Predictions of a model fitted to DFT for real and hypothetical materials.

[ML-r2SCAN with HSE06 band edges] RhTe/4H-SiC (000-1) contact (remark: this method failed a lab check): φ_Bn = 1.47 eV
[ML-r2SCAN with HSE06 band edges] PdTe/AlN (0001) contact (remark: this method failed a lab check): φ_Bn = 2.19 eV
[ML-r2SCAN with HSE06 band edges] Sc3In/ZnO (000-1) contact (remark: this method failed a lab check): φ_Bn = -0.16 eV
[ML-r2SCAN with HSE06 band edges] Au2Bi on 4H-SiC(000-1) (remark: this method failed a lab check): φ_Bn = 1.34 eV
[ML-r2SCAN with HSE06 band edges] Mo2C/Si (110) contact (remark: this method failed a lab check): φ_Bn = 0.44 eV
[ML-r2SCAN with HSE06 band edges] TiPt8/3C-SiC (001) contact (remark: this method failed a lab check): φ_Bn = 0.73 eV
[ML-r2SCAN with HSE06 band edges] TiRu/Ge (110) contact (remark: this method failed a lab check): φ_Bn = 0.48 eV
[ML-r2SCAN with HSE06 band edges] Hf3Ge2 on GaN(10-10) (remark: this method failed a lab check): φ_Bn = 0.66 eV
[ML-r2SCAN with HSE06 band edges] TiFe/GaN (0001) contact (remark: this method failed a lab check): φ_Bn = 0.38 eV
[ML-r2SCAN with HSE06 band edges] Zr2Pd/β-Ga2O3 (001) contact (remark: this method failed a lab check): φ_Bn = -0.06 eV
[ML-r2SCAN with HSE06 band edges] Nb4N5 on GaN(000-1) (remark: this method failed a lab check): φ_Bn = 1.05 eV
[ML-r2SCAN with HSE06 band edges] LaPt2/O-terminated diamond (001) contact (remark: this method failed a lab check): φ_Bn = 4.08 eV
[ML-r2SCAN with HSE06 band edges] ScP on ZnS(001) (remark: this method failed a lab check): φ_Bn = 1.11 eV
[ML-r2SCAN with HSE06 band edges] ZrNi3/GaP (001) contact (remark: this method failed a lab check): φ_Bn = 1.08 eV
[ML-r2SCAN with HSE06 band edges] TiPdGe/6H-SiC (0001) contact (remark: this method failed a lab check): φ_Bn = 0.81 eV
[ML-r2SCAN with HSE06 band edges] Gd5Si3/BAs (001) contact (remark: this method failed a lab check; 4f levels left out): φ_Bn = 1.06 eV